Approximate values: calculated results with some random noise added.

For P hopping between interstitial positions in fluorite-type CaF2 (#225, q=-1), the upper bound to the energy barrier for migration in three dimensions expected from approximate r²SCAN is 0.23 eV.
Density functional theory with approximate r²SCAN (Ansatz, on VASP's structure, k points: 3) puts the segregation energy relative to the bulk for the Ga_Ge defect with 5 Ti, 2 Ge and 2 Si neighbours in amorphous Ti0.50(Si,Ge)0.50 at its contact with the Si0.5Ge0.5 substrate (site 15, wide sample 4) at -0.74 eV.
The approximate r²SCAN (Ansatz, on VASP's structure) result for the segregation energy relative to the bulk of B for Si in plane 1 (site 3, with 4 Ti and 2 Si as neighbours) at a contact of amorphous Ti0.50Si0.50 on Si, sample 7 is about -0.16 eV.
Method: approximate r²SCAN; property: ε(+/0) − E_v; structure: a pair made of a vacancy on the Mg sublattice and Li on the Mg site in MgO (remark: the host may rearrange around Li_Mg–v_Mg(+1)); value: -0.6 eV.
Density functional theory with approximate LDA (Quantum ESPRESSO, on a learned potential's structure) puts the segregation energy per point defect for a Σ3(112) grain boundary in Mo with S for its tight atom, in a 2-fold cell at -0.8 eV.
Within the approximate r²SCAN approximation, the E_bind for (Al_Ge-N_O)^- formed from Al_Ge^- + N_O^0 (isolated defects minus complex) for a pair made of N on the O site and Al on the Ge site in α-quartz GeO2 takes the value -0.11 eV.
Density functional theory with approximate r²SCAN puts the migration barrier for 3D diffusion for V_Mo-mediated In_Mo diffusion in Mo at 1.76 eV.
The conduction band lineup (Al0.25Ga0.75As measured from GaAs) obtained with approximate r²SCAN for the interface of Al0.25Ga0.75As grown on (001) GaAs is about 0.21 eV.
What does approximate HSE06 give for the energy change on moving the impurity from bulk germanium to the interface of F_i at the Ge/Si(001) heterointerface (2D concentration of 1.69×10¹⁴ atoms per cm²)? about -0.08 eV.
Modelling cubic Si(110) deposited on cubic InSb(110) with approximate r²SCAN+rVV10 with HSE06 band edges, one finds that the conduction band lineup (Si measured from InSb) is about 1.03 eV.
For an amorphous Ti0.50(Si,Ge)0.50 contact on Si0.5Ge0.5 (sample 4) with C at interstitial site 3 of the film (neighbours: 1 Ti, 2 Ge), the approximate r²SCAN (VASP, relaxed) n-SBH change is -0.03 eV.
In the approximate r²SCAN+rVV10 with HSE06 band edges description of a BN/HfSeS van der Waals heterostructure (remark: this method failed a lab check: barrier for holes), the valence band lineup (HfSeS measured from BN) is 0.6 eV.
